Rough figures, taken from calculations and perturbed at random

crystal	case	method	remark	distance of the +5/+3 level below the conduction band [eV]
polar orthorhombic HfO2	C substituting for O paired with Ta in place of one Hf atom	approximate HSE06	the host may rearrange around C_O–Ta_Hf(+5)	3.48